formula	space group	theory	result
CuGaF<sub>6</sub>	R-3	ML-HSE06	ε<sub>∞</sub> 2.90
RbOH	Pnma	ML-HSE06	ε<sub>∞</sub> 2.44
BaCa2O3	Pmma	ML-r2SCAN	ε<sub>∞</sub> 3.75
SrCu<sub>2</sub>O<sub>3</sub>	I-43m	ML-r2SCAN and HSE06	ε<sub>∞</sub> 4.87
C7H13InO2	P-1	ML-HSE06	ε<sub>∞</sub> 2.60
Ba<sub>3</sub>Zr<sub>3</sub>ReO<sub>11</sub>	P2<sub>1</sub>	ML-HSE06	ε<sub>∞</sub> 4.77
YSc(AsO4)2	I-4m2	ML-r2SCAN	optical dielectric constant calculated with r2SCAN 3.64
La<sub>3</sub>LuO<sub>6</sub>	P-6m2	ML-HSE06	ε<sub>∞</sub> 3.81
Cu2CdThS4	Pmn21	ML-HSE06	ε<sub>∞</sub> 6.41
BaPdO<sub>3</sub>	Pm-3m	ML-HSE06	ε<sub>∞</sub> 10.9
SnSi<sub>2</sub>S<sub>6</sub>	C2/c	ML-r2SCAN	optical dielectric constant calculated with r2SCAN 5.32
Ca<sub>2</sub>AsO<sub>3</sub>F	Pnma	ML-r2SCAN	ε<sub>∞</sub> 3.10
Tl<sub>2</sub>YGaI<sub>6</sub>	R3	ML-HSE06	ε<sub>∞</sub> 4.86
Sb<sub>2</sub>SeF<sub>8</sub>	P2/c	ML-r2SCAN	optical dielectric constant calculated with r2SCAN 2.60
C<sub>5</sub>H<sub>3</sub>NI<sub>2</sub>	Fmm2	ML-r2SCAN	ε<sub>∞</sub> 3.57
magnesium diphosphate	C2	ML-r2SCAN	optical dielectric constant calculated with r2SCAN 2.54
copper(II) selenite	Pnma	ML-r2SCAN	optical dielectric constant calculated with r2SCAN 5.11
Hf<sub>2</sub>N<sub>2</sub>Te	P4<sub>2</sub>/mmc	ML-r2SCAN	ε<sub>∞</sub> 9.0
HgP<sub>4</sub>N<sub>2</sub>H<sub>4</sub>I<sub>2</sub>	C2/m	ML-r2SCAN and r2SCAN+rVV10	ε<sub>∞</sub> 5.35
Cs<sub>3</sub>TbS<sub>3</sub>	Fm-3m	ML-r2SCAN and r2SCAN+rVV10	ε<sub>∞</sub> 3.44
Sr<sub>2</sub>Hf<sub>7</sub>S<sub>16</sub>	R-3	ML-r2SCAN0	ε<sub>∞</sub> 5.86
CsLiBeCl<sub>4</sub>	P2<sub>1</sub>/m	ML-r2SCAN and r2SCAN+rVV10	ε<sub>∞</sub> 2.64
Ba<sub>2</sub>Ca<sub>2</sub>As<sub>2</sub>O	I4/mmm	ML-HSE06	ε<sub>∞</sub> 7.07
Al12Zn2SnGeP16	P212121	ML-HSE06	ε<sub>∞</sub> 7.85
SrCuO2	Cmcm	ML-HSE06	ε<sub>∞</sub> 4.14
CuAl<sub>3</sub>P<sub>2</sub>Se<sub>2</sub>	P-4m2	ML-r2SCANh	ε<sub>∞</sub> 6.75
PbThO<sub>4</sub>	I4<sub>1</sub>/a	ML-r2SCAN	optical dielectric constant calculated with r2SCAN 5.39
ScInNiGeO<sub>6</sub>	C2/c	ML-r2SCAN+U and HSE06	ε<sub>∞</sub> 3.91
Ba<sub>2</sub>ZnMoO<sub>6</sub>	P-1	ML-r2SCAN	ε<sub>∞</sub> 4.95
BaAl2Ge2O8	C2/c	ML-HSE06	ε<sub>∞</sub> 2.57
Ba2HfTe4	P21/m	ML-r2SCAN	optical dielectric constant calculated with r2SCAN 5.97
radium selenide	Fm-3m	ML-r2SCAN	optical dielectric constant calculated with r2SCAN 4.67